crystal	symmetry	case	method	remark	result
Mo2N deposited on 4H-SiC(000-1)	-	-	ML-r²SCAN	-	interfacial energy γ 1.10 J/m^2
TaRu deposited on ZnO(0001)	-	-	ML-r²SCAN	-	interfacial energy γ -1.22 J/m^2
silver zirconium carbide (Ag6Zr2C)	#164	(0001) surface	ML-BEEF-vdW, on RPBE's structures	-	ΔE_ads of N* (DFT, BEEF-vdW) 2.09 eV
amorphous SiO2/HfO2 interface modified by an oxide layer of 75 at.% Ca and 25 at.% W on a cation basis	-	-	ML-r²SCAN	a learned potential made the glass; this method failed a lab check; the HfO2 is largely crystalline	threshold-voltage change (ΔVTH) -0.674 V